# Learned estimates of DFT results for known or invented materials

orthorhombic Ca2Mo2(CN2)N2 (space group Pnma, no. 62) by ML-HSE06 => static dielectric constant 19.7
Ba2Cu(SbO4)2 (space group C2/m) by ML-r²SCAN, with HSE06's ε∞ => static dielectric constant 10.2
Sc2ZnGa2O7 (space group Pnnm) by ML-r2SCAN => static dielectric constant 13.9
cubic MnHfF6 (space group Fm-3m, no. 225) by ML-r²SCAN+U and HSE06 => static dielectric constant 5.67
triclinic BaBi2B4O10 (space group P-1, no. 2) by ML-r2SCAN => static dielectric constant 13.0
K2Mg2O3 (space group C2/m) by ML-r2SCAN => static dielectric constant 8.5
RaZr(NbO4)2 (space group P-1) by ML-r2SCAN => static dielectric constant 15.8
monoclinic K2In2GeSe6 (space group Cc, no. 9) by ML-r²SCAN+rVV10 => static dielectric constant 9.6
K3Bi3Ti4V2O18 (space group P2) by ML-r²SCAN, with HSE06's ε∞ => static dielectric constant 21.7
monoclinic Ca2P2S6 (space group C2/m, no. 12) by ML-r²SCAN and r²SCAN+rVV10 => static dielectric constant 8.0
rhombohedral GaBrO3 (space group R3m, no. 160) by ML-r2SCAN => static dielectric constant 9.2
orthorhombic KTbZnTe3 (space group Cmcm, no. 63) by ML-r²SCAN and r²SCAN+rVV10 => static dielectric constant 12.4
ZnCr2F12 (space group P-1) by ML-r²SCAN+U+rVV10 and HSE06 => static dielectric constant 6.34
trigonal ordered BaZnSTe0.5Se0.5 (space group P3m1, no. 156) by ML-r2SCAN => static dielectric constant 12.1
trigonal ScCrTeO6 (space group P-31c, no. 163) by ML-r²SCAN+U and HSE06 => static dielectric constant 13.4
tetragonal Ag2GaBTe4 (space group I-4, no. 82) by ML-HSE06 => static dielectric constant 10.8
tetragonal NiAs2O6 (space group P4_2/mnm, no. 136) by ML-r2SCAN => static dielectric constant 11.3
monoclinic PdBr2 (space group C2/m, no. 12) by ML-r²SCAN+rVV10 and HSE06 => static dielectric constant 6.21
cubic Ba4B6O12S (space group I-43m, no. 217) by ML-r2SCAN => static dielectric constant 9.8
monoclinic Na3VO4 (space group P2/c, no. 13) by ML-r2SCAN => static dielectric constant 13.6
tetragonal Rb2TlFeO4 (space group I-4, no. 82) by ML-r²SCAN+U and HSE06 => static dielectric constant 11.0
monoclinic Gd2Zn2O5 (space group P2/m, no. 10) by ML-r2SCAN => static dielectric constant 16.9
rhombohedral AlSbTe3 (space group R3m, no. 160) by ML-r²SCAN+rVV10 => static dielectric constant 51.7
orthorhombic K2Ra8SnSb6O3 (space group Ima2, no. 46) by ML-r²SCAN and r²SCAN+rVV10 => static dielectric constant 15.8
trigonal Ba3Sr3LaScAs6 (space group P3, no. 143) by ML-r²SCAN and r²SCAN+rVV10 => static dielectric constant 20.5
rhombohedral CaPdF6 (space group R-3, no. 148) by ML-r2SCAN => static dielectric constant 5.09
rhombohedral CsNdSe2 (space group R-3m, no. 166) by ML-r²SCAN and r²SCAN+rVV10 => static dielectric constant 12.3
rhombohedral Pr3HfAs2F7 (space group R3m, no. 160) by ML-r2SCAN => static dielectric constant 29.6
monoclinic HoPO4 (space group C2/m, no. 12) by ML-HSE06 => static dielectric constant 8.5
monoclinic Sm2Zn14Re2Ni2O23 (space group P2, no. 3) by ML-r²SCAN+U and HSE06 => static dielectric constant 13.8
Ba5Bi2Te10 (space group Cc) by ML-r2SCAN => static dielectric constant 28.6
monoclinic K4Li2Th2Sn2GeTe11 (space group P2/m, no. 10) by ML-r²SCAN and r²SCAN+rVV10 => static dielectric constant 34.7